At the ML-r2SCAN+rVV10 level, Pb<sub>2</sub>O<sub>3</sub>(100)/cubic HfO<sub>2</sub>(111) (remark: this method failed a lab check) shows an interfacial work of separation of 0.8 J/m2.